Neural-network predictions for possibly hypothetical materials:

* Ni$_{2}$Mn$_{3}$Ge(PO$_{4}$)$_{6}$ (#1): ML-r2SCAN+U hole effective mass m$_{p}$* 5.4 m_0
* strontium tantalum molybdenum oxide (Sr$_{2}$TaMoO$_{6}$) (#2): ML-r2SCAN+U hole effective mass m$_{p}$* 3.02 m_0
* Fe$_{2}$(SeO$_{3}$)Cl$_{2}$ (#11): ML-r2SCAN+U+rVV10 hole effective mass m$_{p}$* 14.5 m_0
* Rb2NaCoF6 (Immm): ML-r2SCAN+U hole effective mass m$_{p}$* 19.8 m_0